According to ML-DFT-r2SCAN, Ag2Nb2S5 (Pnma) has an enthalpy of formation of -0.82 eV atom⁻¹.

According to ML-DFT-HSE06, V8AgRu3O20 (P3m1) has an estimated bandgap of 0.48 eV.

At the ML-HSE06 with spin–orbit coupling level, In0.4375Ga0.5625P/In0.1875Al0.8125P on GaAs(001) (remark: this method failed a lab check) shows an electron barrier from In₀.₄₃₇₅Ga₀.₅₆₂₅P into In₀.₁₈₇₅Al₀.₈₁₂₅P of -0.31 eV.

At the ML-DFT-r2SCAN level, a (110)-oriented Ti₃VN₂ surface (No. 74) shows a surface formation energy of 2.45 J m⁻².

At the ML-DFT-r2SCAN level, LiTl4F5 (P-1) (at 300 K) shows a κL (isotopically pure) of 0.57 W m⁻¹ K⁻¹.

According to ML-r2SCAN+rVV10, C₃H₃O₂N₄I (No. 2) has a CBM effective mass of 6.0 m₀.

According to ML-HSE06 with spin–orbit coupling, In0.1875Al0.8125As0.125Sb0.875/GaSb on GaSb(001) (remark: this method failed a lab check) has an electron barrier from In₀.₁₈₇₅Al₀.₈₁₂₅As₀.₁₂₅Sb₀.₈₇₅ into GaSb of -0.44 eV.

According to ML-r2SCAN+rVV10, Mg₄SnO₅ (No. 63) has a hole effective mass mp* of 0.78 m₀.